Machine-learning estimates, not calculations

crystal	symmetry	case	method	remark	result
MgO	Fm-3m	first-neighbour pair formed by Sb substituting for Mg and H at an interstitial site	ML-HSE06	-	energy lowering upon pairing, Sb_Mg(+1) + H_i(-1) → Sb_Mg–H_i(0) 1.48 eV
monoclinic HfO2	-	Hf_O-V_O pair	surrogate HSE06	shallow levels aren't counted	transition level below conduction band (-2/-3) 0.08 eV